Estimated by a model fitted to DFT

According to ML-predicted r2SCAN+rVV10, a Co(0001)/Mo2C(111) (ζ-Fe2N type) stack (remark: this method has passed no lab check, and failed one on pairs that react) has a W_sep of 3.59 J/m².